Compound & Symmetry & Method & Optical anisotropy Δn in the long-wavelength limit \\
\hline
Rb$_{3}$AgMn$_{2}$Cl$_{8}$ & P$\bar{3}$m1 & ML-r²SCAN+U+rVV10 shifted to the HSE06 gap & 0.03 \\
C8H6PCl3O & P-1 & ML-r²SCAN+rVV10 shifted to the HSE06 gap & 0.20 \\
FrCaCrCl$_{6}$ & P312 & ML-r²SCAN+U+rVV10 shifted to the HSE06 gap & 0.008 \\
Na$_{3}$Bi$_{2}$F$_{9}$ & P$\bar{3}$m1 & ML-r²SCAN shifted to the HSE06 gap + SOC & 0.013 \\